Estimated by a model fitted to DFT

hexagonal Cd (0001) grown on cubic SrHg (111) was studied in estimated r2SCAN+rVV10, where its W_sep equals 1.3 J m⁻².

Within estimated r2SCAN+rVV10, tetragonal YSi2 (103) grown on orthorhombic ScAlN2 (010) [wurtzite (10-10)] (remark: this method failed a lab check: work of separation) is found to have a W_sep of 1.63 J m⁻².

Within estimated r2SCAN+rVV10, cubic NbC (100) grown on trigonal TiTe2 (0001) is found to have a W_sep of 0.89 J m⁻².

Within estimated r2SCAN+rVV10, Ti(0001) on Mo2C(101) (ζ-Fe2N structure) (remark: this method has passed no lab check, and failed one on pairs that react) is found to have a W_sep of 5.15 J m⁻².

Within estimated r2SCAN+rVV10, cubic Ir (111) grown on hexagonal AlB2 (0001) is found to have a W_sep of 5.28 J m⁻².

trigonal IrGe4 (10-10) grown on orthorhombic Ba3P4 (010) was studied in estimated r2SCAN+rVV10 (remark: this method failed a lab check: work of separation), where its W_sep equals 1.39 J m⁻².

Within estimated r2SCAN+rVV10, cubic LaMg3 (100) grown on tetragonal NbAs (001) is found to have a W_sep of 3.09 J m⁻².

Within estimated r2SCAN+rVV10, hexagonal LaZn5 (0001) grown on cubic RbCl (100) (remark: this method failed a lab check: work of separation) is found to have a W_sep of 0.46 J m⁻².